Predictions of a model fitted to DFT for possibly hypothetical materials (not first-principles results):

LaSn2O4Br in P-1, (201) surface
functional: ML-r²SCAN
ionization energy: 5.6 eV

tetragonal LiGaGeSe4(1 0 0) slab in I-4, No. 82
functional: ML-r²SCAN+rVV10
ionization energy: 6.1 eV

BaTi2O5 in Cmcm, (010) surface
functional: ML-r²SCAN
ionization energy: 5.9 eV

orthorhombic BaCuH3(1 0 0) slab in Cmc21, No. 36
functional: ML-r²SCAN
ionization energy: 3.5 eV

orthorhombic Bi3GaO6(1 1 0) slab in Cmc21, No. 36
functional: ML-r²SCAN+rVV10
ionization energy: 5.7 eV

tetragonal AuAlSe4(2 1 0) slab in P41, No. 76
functional: ML-r²SCAN
ionization energy: 5.6 eV

orthorhombic Co3WN4(0 1 0) slab in Pmn21, No. 31
functional: ML-r²SCAN
ionization energy: 4.7 eV

triclinic RbLa2NbTe2O10(1 0 0) slab in P-1, No. 2
functional: ML-r²SCAN
ionization energy: 5.5 eV

La4Pr2Sc2O11 in P21, (001) surface
functional: ML-r²SCAN
remark: 4f levels left out
ionization energy: 3.0 eV

palmierite-type lead orthovanadate(10-110) slab
functional: ML-r²SCAN+rVV10
ionization energy: 6.5 eV

monoclinic Tl3F5(0 1 0) slab in P2/c, No. 13
functional: ML-r²SCAN
ionization energy: 6.6 eV

tetragonal ZnInAlSe4(1 0 0) slab in I-4, No. 82
functional: ML-r²SCAN+rVV10
ionization energy: 6.1 eV